Q: What does ML-r2SCAN give for a neutral O vacancy in Sc3ZrO in Pm-3m (O-rich)?
A: The formation energy E_f is 6.86 eV.

Q: What does ML-r2SCAN give for a neutral Se vacancy in Cs2Pd3Se4 in I-4m2 (Se-rich)?
A: The formation energy E_f is 2.40 eV.

Task: estimate the ML-r2SCAN result for a neutral N vacancy in Pt2NiCuN2 in P-6m2 (N-rich).
Answer: formation energy E_f -0.08 eV

Q: What does ML-r2SCAN+rVV10 give for the point defect V_S⁰ in Zn₂GeS₄ in I4̄ (S-rich limit)?
A: The formation energy E_f is 2.30 eV.

Q: What does ML-r2SCAN give for the point defect V_O⁰ in Ba₂Ta₂O₇ (barium tantalum oxide) in C2/m (O-rich limit)?
A: The formation energy E_f is 5.98 eV.

Q: What does ML-r2SCAN+rVV10 give for a neutral V vacancy in V2O5 in C2/m (V-rich)?
A: The formation energy E_f is 11.51 eV.

Task: estimate the ML-r2SCAN result for the point defect V_Hf⁰ in HfB₁₂ (hafnium boride) in Fm3̄m (Hf-rich limit).
Answer: formation energy E_f 4.52 eV

Q: What does ML-r2SCAN+rVV10 give for the point defect V_La⁰ in CaLaPTe in R3m (La-rich limit)?
A: The formation energy E_f is 7.51 eV.